Ni7RhS8 [P-4] | ML-r²SCAN | density: 5.22 g/cm³
Cu1 O6 Pt1 Rh2 [Cmmm] | ML-r²SCAN | reflectance (650 nm): 27.8 %